Surrogate-model predictions

1. monoclinic Al₂O₃(100)/Ba₃Nb₂O₈(01-15): ML-predicted r2SCAN+rVV10 ideal work of separation (W_sep) 1.14 J/m²
2. Fd-3m HfMo2(111) on Imm2 Cu2GeTe3(121): ML-predicted r2SCAN+rVV10 ideal work of separation (W_sep) 3.73 J/m²
3. NiSi(001)/cubic BN(100): ML-predicted r2SCAN+rVV10 (remark: this method failed a lab check: work of separation) ideal work of separation (W_sep) 2.96 J/m²
4. NiS(11-20)/InTe(110): ML-predicted r2SCAN+rVV10 ideal work of separation (W_sep) 0.8 J/m²
5. I4/mmm In(110) on P21/m TiS3(001): ML-predicted r2SCAN+rVV10 (remark: this method failed a lab check: work of separation) ideal work of separation (W_sep) 0.44 J/m²
6. Fm-3m NbC(100) on P42/mnm MnF2(100): ML-predicted r2SCAN+rVV10 (remark: this method failed a lab check: work of separation) ideal work of separation (W_sep) 1.11 J/m²
7. P213 PdGa(110) on P-43n Ag3PO4(110): ML-predicted r2SCAN+rVV10 (remark: this method failed a lab check: work of separation) ideal work of separation (W_sep) 1.98 J/m²
8. LaTe(100)/SnS₂(0001): ML-predicted r2SCAN+rVV10 (remark: this method failed a lab check: work of separation) ideal work of separation (W_sep) 1.6 J/m²
9. Nb(110)/Re(10-11): ML-predicted r2SCAN+rVV10 ideal work of separation (W_sep) 5.81 J/m²
10. Fm-3m TaC(100) on P63/mmc Nb2GaC(0001): ML-predicted r2SCAN+rVV10 ideal work of separation (W_sep) 3.96 J/m²
11. Nb₃Au(110)/Fe₄N(100): ML-predicted r2SCAN+rVV10 ideal work of separation (W_sep) 4.73 J/m²
12. TiAl(101)/fluorite-type BaF₂(110) interface: ML-predicted r2SCAN+rVV10 (remark: this method failed a lab check: a work of adhesion's change between two substrates) separation work 0.63 J/m²
13. HoAs(100)/NaTmS₂(10-14): ML-predicted r2SCAN+rVV10 (remark: this method failed a lab check: work of separation) ideal work of separation (W_sep) 1.44 J/m²
14. Ru₅Si₃(110)/Ta₂AlC(0001): ML-predicted r2SCAN+rVV10 ideal work of separation (W_sep) 5.47 J/m²
15. CuAu₃(110)/Ba₃MgNb₂O₉(10-12): ML-predicted r2SCAN+rVV10 (remark: this method failed a lab check: work of separation) ideal work of separation (W_sep) 1.22 J/m²
16. AgMg(110)/scheelite-type CaMoO₄(112) interface: ML-predicted r2SCAN+rVV10 (remark: this method failed a lab check: a work of adhesion's change between two substrates) separation work 0.79 J/m²